Estimates from a network trained on simulations for materials that may not exist (not calculations):

ML-HSE06 gives CdMgGeS₄ [No. 82] an estimated band gap of 3.50 eV.

ML-r²SCAN+rVV10 gives TiNiS₄ [No. 221] an estimated band gap of 0.00 eV.

ML-HSE06 predicts that C₁₄Cs₁₃O₅Cr [No. 2] has an estimated band gap of 2.22 eV.

ML-r²SCAN+rVV10 with HSE06 band edges gives Pr substituting for Ba in Zr₃SrBa₂Se₆S₃ [No. 217] (remark: further charges may be stable; 4f levels left out) a trap level Et − Ev (1+/0) of 1.43 eV.

ML-HSE06 + spin-orbit coupling gives In0.5Al0.125Ga0.375As/In0.75Al0.25As0.8125P0.1875 on GaAs(001) (remark: this method failed a lab check) a conduction band offset ΔEc (positive if lower in In₀.₅Al₀.₁₂₅Ga₀.₃₇₅As) of 0.10 eV.

ML-r2SCAN predicts that Zr3Al on amorphous Al2O3 (remark: a learned potential made the glass; this method failed a lab check) has an effective work function of 3.66 eV.

ML-r²SCAN+rVV10 gives Rb3Zr4Cu9WS17 [Pc] an electron effective mass of 2.9 m0.

ML-HSE06 gives WRbO₂F₃ [No. 74] an estimated band gap of 5.62 eV.

ML-r2SCAN gives Cu₃Sc₃Sb₄ [No. 220] a modulus of rigidity of 50 GPa.

ML-r2SCAN gives the a-SiO₂/a-HfO₂ heterostructure with a ternary oxide interlayer of 50 cation% In and 50 cation% Pr (remark: a learned potential made the glass; this method failed a lab check; the HfO2 is largely crystalline) a Vth shift of -0.409 V.

ML-HSE06 gives LuBiSrO₆ [No. 163] an estimated band gap of 2.96 eV.

ML-r²SCAN+rVV10 with HSE06 band edges predicts that CuAu (101)/YOF (0001) has an n-type SBH of 3.59 eV.

ML-r2SCAN predicts that the neutral C vacancy in Ru₃PuC [No. 221] (μ_C at the C-rich limit) has a formation enthalpy of 0.95 eV.

ML-r²SCANh predicts that La₂BaO₆ [No. 162] (remark: without LO-TO splitting) has a highest Γ-point phonon frequency of 847 1/cm.

an ML model of the study of a defect (r²SCAN, against HSE06's band edges) gives Pd substituting for Mn in MnMgB₁₄ [No. 74] (remark: further charges may be stable) a mid-gap defect formation energy in the most favourable chemical-potential limit of 1.23 eV.

an ML model of the study of adsorption in HSE06 (starting from r²SCAN's structures) predicts that Zn₂CoNi(110) surface [No. 225] has a CH₃ adsorption energy (HSE06) of 0.62 eV.